All values below are estimates from a machine-learned model of what the named method would give, not calculations or measurements. Some random noise has been added.

Result for an interface holding C at an areal density of 3.4 nm^-2 between Ag(111) and Ru-ended caesium chloride-type RuSi(111) (remark: not checked against measurements), estimated DFT (r2SCAN) level, relaxed interfacial work of separation: 1.7 J/m².
When an interface between Mo (bcc) and Si(110) containing a single In atom replacing Si (remark: an idealized interface) is treated with estimated DFT (r2SCAN), the segregation energy (final minus initial energy as the dopant leaves the semiconductor interior for the best interface site) is -1.02 eV.
Our estimated hybrid DFT (HSE06) estimate of the binding energy (positive if they attract) (between neutral defects) for Ag on Ge's site next to Zn on Si's site in zinc-blende SiGe (F-43m, an ordered alloy) is 0.84 eV.
Note on an Au–C defect pair (Au_Si–C_Si) in diamond cubic elemental silicon: Eb (neutral defects, > 0 is attractive) with estimated hybrid DFT (HSE06) is about 0.1 eV.
We report the estimated hybrid DFT (HSE06) pair binding energy for neutral defects (positive = bound) for the Na_i–V_Si complex in hafnon (HfSiO4) as about 6.67 eV.
Question: For the defect in Si-I made by adding interstitial Al to a complex of one vacancy and two Ge on adjoining lattice sites, what is the attachment energy (one extra neutral interstitial joining a neutral cluster, positive if bound) in estimated hybrid DFT (HSE06)? Answer: 6.0 eV.
Q: What is the estimated DFT (r2SCAN) separation energy per unit area (after relaxation, impurity kept on the side that minimizes the energy) for a layer of Os(0001) on a substrate of TaN(10-11) (ε-TaN type) with N at 0.53 monolayer coverage sandwiched between them (remark: not checked against measurements)? A: 2.2 J/m².
The best-site segregation energy that estimated DFT (r2SCAN) assigns to the HfSi/SiGe(100) heterointerface hosting one W atom in an interstitial position (remark: an idealized interface) is -2.4 eV.
The dopant segregation energy for Ba on Si(100) with P substituting for Si at the interface (remark: an idealized interface), according to estimated DFT (r2SCAN), is about -1.0 eV.
The estimated hybrid DFT (HSE06) result for the complex binding energy (> 0 is attractive) for neutral pair from neutral constituents of the S(Si)-Li(i) complex in Si is 0.37 eV.
Going by estimated hybrid DFT (HSE06), the binding energy (positive = bound) for neutral pair from neutral constituents for F replacing S neighboring Fe at an interstitial site in cubic zinc sulfide should be 1.3 eV.
According to estimated DFT (r2SCAN), the interface segregation energy (lowest-energy interface site minus semiconductor bulk site) for a single Mo interstitial in the interfacial region of ZrGe/SiGe(110) (remark: an idealized interface) equals -1.4 eV.
Within the estimated DFT (r2SCAN) approximation, the interfacial segregation energy for an extra B atom between lattice sites placed at the W5Si3-on-Si(111) interface (remark: an idealized interface) takes the value -3.0 eV.
The entry for Al(001) bonded to rock salt-type LiF(001) with 0.89 ML of H in between (remark: not checked against measurements) records the estimated DFT (r2SCAN) relaxed work of separation (cost per unit area of detaching the film, with the impurity on the more favourable face) as about 0.4 J/m².
For the Sn(100)/β-YF3-type YF3(010) interface after the addition of Mg impurities at 1.3e15 cm⁻² (remark: this method failed a lab check: a work of adhesion's change between two substrates), the separation energy per unit area (after relaxation, impurity kept on the side that minimizes the energy) at the estimated r²SCAN+rVV10 level of theory is 0.5 J/m².
The value we adopt for the estimated DFT (r2SCAN) work of separation after relaxation of K(110) deposited over H at a coverage of 1.17 ML on rock salt-type TiC(110) (remark: not checked against measurements) is 0.9 J/m².
